Machine-learning estimates, not calculations

ML-predicted r2SCAN+rVV10 run on LaMg(110)/InS(100) stack (remark: this method failed a lab check: work of separation) finished: work of separation = 2.39 J m-2
ML-predicted r2SCAN+rVV10 run on YGe(001)/Al(100) stack finished: work of separation = 1.69 J m-2
ML-predicted r2SCAN+rVV10 run on HoHg(110)/ErMg(111) stack finished: work of separation = 2.17 J m-2
ML-predicted r2SCAN+rVV10 run on Cu2GeTe3(010)/AgGaSe2(101) stack (remark: this method failed a lab check: work of separation) finished: work of separation = 0.36 J m-2
ML-predicted r2SCAN+rVV10 run on NbIr3(100)/Ti8C5(01-12) stack finished: work of separation = 4.73 J m-2
ML-predicted r2SCAN+rVV10 run on Os(0001)/NiAl(110) stack finished: work of separation = 4.65 J m-2
ML-predicted r2SCAN+rVV10 run on HfSiS(001)/cubic GeTe(100) stack (remark: this method failed a lab check: work of separation) finished: work of separation = 0.29 J m-2
ML-predicted r2SCAN+rVV10 run on BaCu2Se2(001)/Y6WO12(10-11) stack finished: work of separation = 1.63 J m-2
ML-predicted r2SCAN+rVV10 run on Fm-3m YH2(110) on P4/mmm TaRu(101) finished: work of separation = 2.31 J m-2
ML-predicted r2SCAN+rVV10 run on Ta2GaC(0001)/LuS(100) stack finished: work of separation = 2.47 J m-2
ML-predicted r2SCAN+rVV10 run on P-3m1 CaMg2Sb2(0001) on I4/mmm Sr2TiO4(001) finished: work of separation = 1.2 J m-2
ML-predicted r2SCAN+rVV10 run on P63/mmc PtSn(10-10) on Pm-3m HoRh(110) finished: work of separation = 2.33 J m-2
ML-predicted r2SCAN+rVV10 run on Fm-3m BaO(100) on R-3m RbNdS2(10-11) finished: work of separation = 0.33 J m-2
ML-predicted r2SCAN+rVV10 run on ZrW2(100)/ZnO(10-10) stack (remark: this method failed a lab check: work of separation) finished: work of separation = 2.94 J m-2
ML-predicted r2SCAN+rVV10 run on NbB(111)/Cr(100) stack finished: work of separation = 3.62 J m-2
ML-predicted r2SCAN+rVV10 run on Tc(10-10)/Pt(100) stack finished: work of separation = 5.53 J m-2
ML-predicted r2SCAN+rVV10 run on β-Co(100)/Pt2Ge(11-21) stack finished: work of separation = 3.72 J m-2
ML-predicted r2SCAN+rVV10 run on Y2C(0001)/ScGe(010) stack finished: work of separation = 1.64 J m-2
ML-predicted r2SCAN+rVV10 run on Fdd2 Y3Ge5(011) on I-4 Cu2ZnSnSe4(100) (remark: this method failed a lab check: work of separation) finished: work of separation = 1.46 J m-2
ML-predicted r2SCAN+rVV10 run on Zr2InN(0001)/Sr(10-11) stack finished: work of separation = 1.78 J m-2
ML-predicted r2SCAN+rVV10 run on F-43m GaSb(100) on I-4 ZnIn2Te4(001) finished: work of separation = 0.83 J m-2
ML-predicted r2SCAN+rVV10 run on BaWO4(001)/TmOI(001) stack finished: work of separation = 0.32 J m-2
ML-predicted r2SCAN+rVV10 run on YIr2(110)/Y2O3(110) stack (remark: this method failed a lab check: work of separation) finished: work of separation = 1.9 J m-2
ML-predicted r2SCAN+rVV10 run on Pt(111) deposited on CaO(110) (remark: this method failed a lab check: a work of adhesion's change between two substrates) finished: work of separation = 1.85 J m-2